Estimates for ideal, clean interfaces

a film of Ti5Si3(10-10) on Pt2Ge(10-10) was studied in ML-estimated r²SCAN+rVV10, where its ideal work of separation equals 4.7 J m-2.
P63/mmc Ta2GaC(0001) on P63/mcm Y5Si3(0001) was studied in ML-estimated r²SCAN+rVV10, where its ideal work of separation equals 3.63 J m-2.
Within ML-estimated r²SCAN+rVV10, a film of V3B2(100) on WC(10-10) is found to have an ideal work of separation of 6.13 J m-2.
a film of BaNbO3(110) on Nb2Se(100) was studied in ML-estimated r²SCAN+rVV10, where its ideal work of separation equals 1.21 J m-2.
a film of Au(110) on Pt2B(0001) was studied in ML-estimated r²SCAN+rVV10, where its ideal work of separation equals 2.92 J m-2.
a film of Cr(110) on Ag5SbS4(110) was studied in ML-estimated r²SCAN+rVV10 (remark: this method failed a lab check: work of separation), where its ideal work of separation equals 2.47 J m-2.
Within ML-estimated r²SCAN+rVV10, a film of Th(110) on Ir(100) is found to have an ideal work of separation of 5.03 J m-2.
a film of CoPt(001) on SiSe2(110) was studied in ML-estimated r²SCAN+rVV10 (remark: this method failed a lab check: work of separation), where its ideal work of separation equals 1.26 J m-2.
Within ML-estimated r²SCAN+rVV10, I4/mcm Zr2Si(211) on Pm-3n W(110) is found to have an ideal work of separation of 4.3 J m-2.
I-42d CuBS2(101) on P63mc AlN(11-20) was studied in ML-estimated r²SCAN+rVV10, where its ideal work of separation equals 1.19 J m-2.
Within ML-estimated r²SCAN+rVV10, I4/mmm Pt2Si(101) on Pm-3n Mo3Ga(111) is found to have an ideal work of separation of 4.46 J m-2.
a film of Mg2Sn(110) on HfSe3(001) was studied in ML-estimated r²SCAN+rVV10, where its ideal work of separation equals 0.69 J m-2.
Within ML-estimated r²SCAN+rVV10, Im-3m Ta(111) on Fm-3m AgBr(100) (remark: this method failed a lab check: work of separation) is found to have an ideal work of separation of 2.53 J m-2.
Pmn21 AgCu2PS4(110) on Pnnm FeAs2(010) was studied in ML-estimated r²SCAN+rVV10, where its ideal work of separation equals 0.63 J m-2.
a film of CoSn2(101) on RbTmO2(10-14) was studied in ML-estimated r²SCAN+rVV10 (remark: this method failed a lab check: work of separation), where its ideal work of separation equals 0.57 J m-2.
Within ML-estimated r²SCAN+rVV10, a film of Nb3B2(100) on TcP3(100) (remark: this method failed a lab check: work of separation) is found to have an ideal work of separation of 3.27 J m-2.